Properties predicted by machine learning for known or invented materials:

- Ni(111) on top of orthorhombic perovskite-type LaGaO3(120): ML-r²SCAN+rVV10 with HSE06 band edges Schottky barrier Φn 2.49 eV
- Cl6 H8 N2 Te1 [Ima2]: ML-r²SCAN+rVV10 hole effective mass 1.90 m₀
- Bi2 O6 Pt1 Zn1(20-1) surface [P21/c]: ML-r2SCAN meta-GGA E_vac − E_VBM 4.85 eV
- Ni2 Sn2 Ti1 Zr1 [Pm]: ML-r2SCAN meta-GGA high-frequency dielectric constant 21.5
- Y7Sn3Mn2 [Cmmm]: ML-r2SCAN meta-GGA compression modulus 60 GPa
- As1 In6 P5 [P3m1]: ML-r²SCAN+rVV10 ΔEf -0.36 eV/atom
- amorphous TaNbZnOx (Ta:Nb:Zn = 46:29:25): ML-r2SCAN meta-GGA (remark: a learned potential made the glass) static relative permittivity 19.2
- SrZr4N6 [Cmcm], (010) surface: ML-r2SCAN meta-GGA E_surf 1.49 J/m^2
- Cu6 Hg3 P4 S12 [R3], Hg vacancy (V(Hg)): ML-r²SCAN with HSE06 band edges (remark: further charges may be stable) acceptor level (0/-) above Ev 0.06 eV
- Ta(110) on top of rhombohedral Ga2O3(0001): ML-r²SCAN+rVV10 with HSE06 band edges (remark: this method failed a lab check) Schottky barrier Φn 0.47 eV
- Cr [Im-3m], single tin impurity atom: ML-r2SCAN meta-GGA ΔH_sol (elemental solute reference) 1.06 eV
- Na3 O4 Ta1 [P-1]: ML-r²SCAN+rVV10 compression modulus 78 GPa
- Nb1 O4 Tb1 [I41/amd], T/K = 300: ML-r²SCAN+U isotopically pure lattice thermal conductivity 7.0 W/m·K
- amorphous Ga–Ge–Se (42 at.% Ga, 13 at.% Ge and 45 at.% Se): ML-r²SCAN+rVV10 (remark: a learned potential made the glass) mass per unit volume 4.95 g/cm^3
- amorphous La-Si-Al-O-N (cation ratio La:Si:Al = 48:39:13, N/(N+O) = 0.14): ML-r2SCAN meta-GGA (remark: a learned potential made the glass) estimated Eg including tail states 3.59 eV
- Ba1 Ge1 O3 [C2/c], Cl replacing O (Cl(O)), at the chemical potential limit most favorable to the defect: ML-r²SCAN with HSE06 band edges (remark: further charges may be stable) defect formation energy E^f for a mid-gap Fermi level 1.36 eV
- Cd2 O4 Ti1(001) surface [I4/mmm]: ML-r²SCAN+U E_vac − E_VBM 5.57 eV
- amorphous Ru–Hf–P (69 at.% Ru, 20 at.% Hf and 11 at.% P): ML-r2SCAN meta-GGA (remark: a learned potential made the glass; the modulus is about 15% above a fully relaxed glass's) elastic modulus 153 GPa
- Sc5TaNi2As2Se10 [Pmc21]: ML-r²SCAN+rVV10 ħω_p 1.37 eV
- Ca1 Cd1 Ge2 Se4 [P-1]: ML-r²SCAN+rVV10 CBM effective mass 0.33 m₀
- Al0.6875Ga0.3125N/In0.125Al0.5Ga0.375N on AlN(0001): ML-HSE06 with spin–orbit coupling (remark: this method failed a lab check) valence band step from In0.125Al0.5Ga0.375N to Al0.6875Ga0.3125N -0.48 eV
- Cl6 Mn1 Rb1 Rh1 [P312]: ML-r²SCAN+U+rVV10 CBM effective mass 8.5 m₀
- junction between MgS and Si0.78125Ge0.21875 (substrate: GaAs(001)): ML-HSE06 with spin–orbit coupling (remark: this method failed a lab check) valence band step from Si0.78125Ge0.21875 to MgS -2.24 eV
- O7 Sc2 Ti2 [C2/m], Al replacing Ti (Al(Ti)): ML-r²SCAN with HSE06 band edges (remark: further charges may be stable) donor level (+/0) above Ev 0.95 eV